Machine-learning estimates, not calculations

ML-HSE06 run on m-HfO2, Hf-site Ca neighboring N at an interstitial site (remark: shallow levels aren't counted) finished: (0/−1) CTL above the VBM = 2.5 eV
surrogate HSE06 run on cuprite Cu2O, O-site Cl neighboring Cl at an interstitial site (remark: shallow levels aren't counted) finished: (+1/0) CTL above the VBM = 0.23 eV
ML-estimated HSE06 run on 4H-SiC in P63mc, B on C's site next to interstitial Ni (remark: shallow levels aren't counted) finished: (+1/0) CTL above the VBM = 0.95 eV
surrogate HSE06 run on diamond cubic Si, Ni at an interstitial site neighboring vanadium at an interstitial site (remark: shallow levels aren't counted) finished: (+2/+1) CTL above the VBM = 0.29 eV
ML-HSE06 run on InGaZnO4 in P2/m, #10, O-site P neighboring In-site Ti, ordered arrangement of the alloy atoms (remark: shallow levels aren't counted) finished: (+6/+4) CTL above the VBM = 0.88 eV
ML-predicted HSE06 run on ordered Hf0.5Zr0.5O2 in Pc, #7, Zr-site Mn neighboring Hf-site Sc, ordered arrangement of the alloy atoms (remark: shallow levels aren't counted) finished: (+1/0) CTL above the VBM = 0.87 eV
ML-HSE06 run on wurtzite AlN, Al-site Fe neighboring Al-site Ga (remark: shallow levels aren't counted) finished: (0/−1) CTL above the VBM = 3.39 eV
estimated HSE06 run on wurtzite GaN in P63mc, I on N's site next to interstitial O (remark: shallow levels aren't counted) finished: (+2/0) CTL above the VBM = 1.42 eV
surrogate HSE06 run on diamond-cubic Ge in Fd-3m, #227, Zn–vacancy pair (remark: shallow levels aren't counted) finished: (−1/−2) CTL above the VBM = 0.29 eV
ML-predicted HSE06 run on α-Al2O3 in R-3c, P on Al's site next to interstitial Cr (remark: shallow levels aren't counted) finished: (+3/+2) CTL above the VBM = 3.58 eV
surrogate HSE06 run on diamond (C), substitutional Al neighboring Mn at an interstitial site (remark: shallow levels aren't counted) finished: (0/−1) CTL above the VBM = 4.99 eV
ML-predicted HSE06 run on 2H-MoS2 in P6_3/mmc, #194, Mo-site Al neighboring O at an interstitial site (remark: shallow levels aren't counted) finished: (−2/−3) CTL above the VBM = 1.15 eV
ML-predicted HSE06 run on periclase (MgO), Mg-site Ge neighboring Mg-site Sc (remark: shallow levels aren't counted) finished: (+3/+1) CTL above the VBM = 3.79 eV
estimated HSE06 run on Si2N2O in Cmc21, Li on Si's site next to Zr on Si's site (remark: shallow levels aren't counted) finished: (0/−1) CTL above the VBM = 1.24 eV
ML-HSE06 run on β-Ga2O3 in C2/m, C on O's site next to Mo on Ga's site (remark: shallow levels aren't counted) finished: (+1/0) CTL above the VBM = 2.9 eV
ML-predicted HSE06 run on tetragonal SrTiO3, Ti-site In neighboring Ti-site In (remark: shallow levels aren't counted) finished: (−1/−2) CTL above the VBM = 0.52 eV